Task: estimate the ML-r²SCAN result for Sc6Ti3CrCu9Pd21 (Pmc21).
Answer: enthalpy of formation -0.60 eV atom⁻¹

Q: What does ML-r2SCAN+rVV10 with HSE06 band edges give for monolayer MoSi2N4 on Ti3C2Cl2 (remark: this method failed a lab check)?
A: The electron Schottky barrier is 1.24 eV.

Task: estimate the ML-r²SCAN result for Ba<sub>2</sub>Mn<sub>2</sub>CuAs<sub>2</sub>O<sub>2</sub> (I-4m2, #119).
Answer: enthalpy of formation -1.58 eV atom⁻¹

Task: estimate the ML-HSE result for SrBa<sub>5</sub>S<sub>6</sub> (131) (C2/m, #12) (from the bulk band edges).
Answer: ionization energy 4.93 eV

Q: What does ML-r²SCAN give for SmFe₂BiO₆ (Cmcm) (at 300 K)?
A: The lattice thermal conductivity without isotope scattering is 3.4 W/mK.

Task: estimate the ML-r2SCAN with HSE06's shift result for a-In<sub>34</sub>Te<sub>34</sub>Se<sub>21</sub>P<sub>11</sub> (remark: a learned potential made the glass; this method failed a lab check).
Answer: estimated Tauc-plot optical bandgap 0.93 eV

Task: estimate the ML-r2SCAN+U result for NaMo<sub>2</sub>(PO<sub>4</sub>)<sub>3</sub> (C2, #5).
Answer: CBM effective mass 7.9 m₀

Q: What does ML-r2SCAN+U, with HSE06's ε∞ give for Ca<sub>2</sub>MgZnGa<sub>8</sub>O<sub>16</sub> (R3, #146)?
A: The static dielectric constant κ is 13.4.

Task: estimate the ML-r2SCAN+rVV10 with HSE06 band edges result for the PdCoO<sub>2</sub>(01-12) [R-3m]/ZrGeO<sub>4</sub>(001) [I4<sub>1</sub>/a] interface (remark: this method failed a lab check).
Answer: electron Schottky barrier 2.06 eV

Task: estimate the ML-r²SCAN result for Ca2Co4ZnGa3 (P-4m2).
Answer: bulk modulus K 81 GPa

Q: What does ML-r²SCAN give for LaRh<sub>2</sub>Zn (P6<sub>3</sub>/mmc, #194)?
A: The unscreened plasma frequency ω<sub>p</sub> from the r²SCAN functional is 3.37 eV.

Q: What does an ML model of a dielectric-dependent hybrid with spin–orbit coupling give for SrZr<sub>0.75</sub>Sn<sub>0.25</sub>O<sub>3</sub>/PbSnO<sub>3</sub>, coherently strained to (001)-oriented LaScO<sub>3</sub> (remark: this method failed a lab check)?
A: The valence band lineup (SrZr<sub>0.75</sub>Sn<sub>0.25</sub>O<sub>3</sub> measured from PbSnO<sub>3</sub>) is -1.11 eV.